Neural-network predictions for possibly hypothetical materials.

[ML-DFT (r2SCAN)] Hg5La4TeO14 (space group P4/nmm): ε(0) = 16.6
[ML-r2SCAN+rVV10] Mg2BeS3 (space group Fdd2): ε(0) = 7.0
[ML-DFT (r2SCAN)] indium aluminum phosphide In3AlP4 (space group P-43m): ε(0) = 11.7
[ML-DFT (r2SCAN)] zinc beryllium telluride Zn2BeTe3 (space group Imm2): ε(0) = 9.7